Machine-learning estimates, not calculations

* monoclinic ZrO2, S substituting O and migrating via a O vacancy, q = -2: ML-r2SCAN migration barrier 3.13 eV